Neural-network predictions for materials that may not exist (not simulated directly).

When a (001)-oriented surface of Sc5YN5 [Cm] is calculated with ML-DFT (PBEsol), the E_vac − EF is 3.26 eV.
We ran ML-DFT (r2SCAN) on a (112)-oriented surface of Pt7HfGe2 [I4/mmm] and found that its E_vac − EF is 5.02 eV.
When a (110)-oriented surface of FeCa2 [Fm-3m] is calculated with ML-r²SCAN+rVV10, the E_vac − EF is 2.89 eV.
We ran ML-DFT (r2SCAN) on a (21-30)-oriented surface of Ta2Si [P-3m1] and found that its E_vac − EF is 4.27 eV.